Surrogate-model predictions

{"formula": "zinc-blende SiC", "case": "Cl_Si–H_i pair", "xc": "estimated HSE06", "binding energy of the complex for neutral pair from neutral constituents (isolated defects minus complex) [eV]": 2.62}